Formula  Space group  Case  Method  Surface energy per unit area [J/m2]
Sr<sub>8</sub>Ga<sub>2</sub>Ge  C2/m  (110)-oriented surface  ML-r²SCAN  0.49
Pr<sub>2</sub>HoMg<sub>3</sub>Sc<sub>2</sub>Mo<sub>16</sub>  P-6m2  (21-30)-oriented surface  ML-PBEsol  2.03
CaCrP<sub>2</sub>O<sub>7</sub>  P2<sub>1</sub>/c  (111)-oriented surface  ML-r²SCAN+U  0.72
YAg2  I4/mmm  (100) surface  ML-r²SCAN+rVV10  1.57
ZrRuSi  P-62m  (21-31) surface  ML-PBEsol  2.46
Mg3Ga6Al  Immm  (121) surface  ML-r²SCAN  0.63
Zr<sub>6</sub>InBi  Pm-3  (201)-oriented surface  ML-r²SCAN  1.53
LaMnCo<sub>4</sub>  P-6m2  (11-21)-oriented surface  ML-r²SCAN  1.62
Zn<sub>2</sub>Y<sub>2</sub>O<sub>5</sub>  P2<sub>1</sub>/c  (10-1)-oriented surface  ML-r²SCAN  1.04
BiPtO<sub>4</sub>  Pbcn  (110)-oriented surface  ML-r²SCAN+rVV10  0.96
AgCd<sub>2</sub>InSe<sub>4</sub>  Pmn2<sub>1</sub>  (120)-oriented surface  ML-r²SCAN+rVV10  0.41
ScAgSn  F-43m  (331)-oriented surface  ML-r²SCAN  1.33